Calculated results with some random noise added

formula; system; theory; charge-neutral pair binding energy [eV]
monoclinic HfO2; first-neighbour pair formed by one N atom in place of a host O atom and F substituting for O; approximate HSE06; 4.35